Q: What does ML-r2SCAN meta-GGA give for tetragonal MnAu4Ga2 (I4/mmm)?
A: The plasma frequency is 6.0 eV.

Q: What does ML-r²SCAN+rVV10 give for TaVO5(100) with a TiIr3(100) overlayer (remark: this method failed a lab check)?
A: The work of separation (WoS) is 1.6 J m⁻².

Q: What does ML-r2SCAN meta-GGA give for a Mn3In gate electrode on a-SiO2 (remark: a learned potential made the glass)?
A: The unrelaxed work of separation is 0.1 J m⁻².

Task: estimate the ML-r2SCAN meta-GGA result for trigonal PdVSe4 (P-3m1).
Answer: bulk modulus 35 GPa

Task: estimate the ML-r2SCAN meta-GGA result for amorphous Al18.8Ta12.3La7.3O45.7N16 (remark: a learned potential made the glass).
Answer: energy of formation -2.6 eV atom⁻¹

Task: estimate the ML-r²SCAN+rVV10 result for monoclinic C6H4Au2Cl6N2O2 (C2/c).
Answer: me* 5 mₑ

Q: What does ML-DD-RSH-CAM give for the Mn_S defect in rhombohedral Ni2MnS3 (R3m) (remark: further charges may be stable)?
A: The transition level ε(0/-) measured from the VBM is 1.1 eV.

Q: What does ML-r²SCAN+rVV10 give for monoclinic Cs2BaMo2O8 (Cm)?
A: The bulk modulus is 35 GPa.